Surrogate-model predictions

{"formula": "Cu3Al(100) [Pmmn]/NbGe2(0001) [P6_222] stack", "xc": "surrogate r²SCAN+rVV10", "W_sep [J m-2]": 3.01}
{"formula": "Ag(111) on top of ZnWO4(010)", "xc": "surrogate r²SCAN+rVV10", "remark": "this method failed a lab check: a work of adhesion's change between two substrates", "W_sep [J m-2]": 0.62}
{"formula": "Ag(111) on top of YB-terminated YB2(11−21)", "xc": "surrogate r²SCAN+rVV10", "remark": "this method has passed no lab check, and failed one on pairs that react", "W_sep [J m-2]": 1.83}
{"formula": "Ir2Si(010) [Pnma]/Y3TaO7(100) [C222_1] stack", "xc": "surrogate r²SCAN+rVV10", "remark": "this method failed a lab check: work of separation", "W_sep [J m-2]": 1.17}
{"formula": "Be(0001) on top of HfN(001)", "xc": "surrogate r²SCAN+rVV10", "remark": "this method has passed no lab check, and failed one on pairs that react", "W_sep [J m-2]": 2.63}
{"formula": "Tl(0001) on top of CaSnO3(001)", "xc": "surrogate r²SCAN+rVV10", "remark": "this method failed a lab check: a work of adhesion's change between two substrates", "W_sep [J m-2]": 0.77}
{"formula": "I4/mcm Mo5Si3(110) on P63/mmc ZrNi3(10-11)", "xc": "surrogate r²SCAN+rVV10", "W_sep [J m-2]": 4.94}
{"formula": "ThN(100) [Fm-3m]/Fe4N(100) [Pm-3m] stack", "xc": "surrogate r²SCAN+rVV10", "W_sep [J m-2]": 3.26}
{"formula": "P6/mmm MgB2(10-10) on Pnnm Pd2B(101)", "xc": "surrogate r²SCAN+rVV10", "W_sep [J m-2]": 3.12}
{"formula": "GaGeTe(0001) [R-3m]/CaI2(0001) [P-3m1] stack", "xc": "surrogate r²SCAN+rVV10", "W_sep [J m-2]": 0.17}
{"formula": "Fd-3m PrMg2(100) on P63/mmc C(0001)", "xc": "surrogate r²SCAN+rVV10", "W_sep [J m-2]": 0.92}
{"formula": "ThNi2(10-11) [P6/mmm]/Sr3BiN(100) [Pm-3m] stack", "xc": "surrogate r²SCAN+rVV10", "remark": "this method failed a lab check: work of separation", "W_sep [J m-2]": 1.41}
{"formula": "Nb3B4(101) [Immm]/ScAlO3(100) [Pnma] stack", "xc": "surrogate r²SCAN+rVV10", "remark": "this method failed a lab check: work of separation", "W_sep [J m-2]": 2.22}
{"formula": "WSi2(110) [I4/mmm]/Li(110) [Im-3m] stack", "xc": "surrogate r²SCAN+rVV10", "W_sep [J m-2]": 2.03}
{"formula": "Y2C(0001) [R-3m]/TmMg(110) [Pm-3m] stack", "xc": "surrogate r²SCAN+rVV10", "W_sep [J m-2]": 1.93}
{"formula": "Pm-3m CoAl(100) on Pnma SrSnO3(010)", "xc": "surrogate r²SCAN+rVV10", "remark": "this method failed a lab check: work of separation", "W_sep [J m-2]": 3.63}
{"formula": "SiC(100) [F-43m]/NaMgAs(101) [P4/nmm] stack", "xc": "surrogate r²SCAN+rVV10", "W_sep [J m-2]": 2.07}
{"formula": "LaS(100) [Fm-3m]/TiAl3(001) [I4/mmm] stack", "xc": "surrogate r²SCAN+rVV10", "W_sep [J m-2]": 1.6}
{"formula": "NdGa2(0001) [P6/mmm]/MoSi2(101) [I4/mmm] stack", "xc": "surrogate r²SCAN+rVV10", "W_sep [J m-2]": 3.04}
{"formula": "Cmcm Al2TiO5(010) on R-3m SrZrN2(10-14)", "xc": "surrogate r²SCAN+rVV10", "W_sep [J m-2]": 1.25}
{"formula": "I4/mcm CuAl2(110) on I4/mmm SrO2(001)", "xc": "surrogate r²SCAN+rVV10", "remark": "this method failed a lab check: work of separation", "W_sep [J m-2]": 5.42}
{"formula": "ScB12(111) [Fm-3m]/In(101) [I4/mmm] stack", "xc": "surrogate r²SCAN+rVV10", "W_sep [J m-2]": 1.64}
{"formula": "Ti5Si3(10-10) [P6_3/mcm]/SrWO4(001) [I4_1/a] stack", "xc": "surrogate r²SCAN+rVV10", "remark": "this method failed a lab check: work of separation", "W_sep [J m-2]": 2.13}
{"formula": "Na3Sb(0001) [P6_3/mmc]/GeS(100) [Pnma] stack", "xc": "surrogate r²SCAN+rVV10", "W_sep [J m-2]": 0.5}
{"formula": "Ni(001) on Al2SiO5(101) (andalusite structure)", "xc": "surrogate r²SCAN+rVV10", "remark": "this method failed a lab check: a work of adhesion's change between two substrates", "W_sep [J m-2]": 1.23}
{"formula": "CoGa3(100) [P4_2/mnm]/Ir3Ge7(100) [Im-3m] stack", "xc": "surrogate r²SCAN+rVV10", "W_sep [J m-2]": 2.18}
{"formula": "Ir(111) on top of Ti-terminated Ti3AlC2(0001)", "xc": "surrogate r²SCAN+rVV10", "remark": "this method has passed no lab check, and failed one on pairs that react", "W_sep [J m-2]": 6.04}
{"formula": "ZrO2(111) [Fm-3m]/GaN(111)A [F-43m] stack", "xc": "surrogate r²SCAN+rVV10", "W_sep [J m-2]": 2.21}
{"formula": "BaCu4S3(010) [Cmcm]/NaHoS2(0001) [R-3m] stack", "xc": "surrogate r²SCAN+rVV10", "W_sep [J m-2]": 0.96}
{"formula": "R-3 La4Ti3O12(10-14) on P-43m Cu3NbS4(100)", "xc": "surrogate r²SCAN+rVV10", "W_sep [J m-2]": 0.94}
{"formula": "P63/mmc Mg(0001) on Ibam SiS2(100)", "xc": "surrogate r²SCAN+rVV10", "remark": "this method failed a lab check: work of separation", "W_sep [J m-2]": 0.17}
{"formula": "YbIn(111) [Pm-3m]/Al(111) [Fm-3m] stack", "xc": "surrogate r²SCAN+rVV10", "W_sep [J m-2]": 1.62}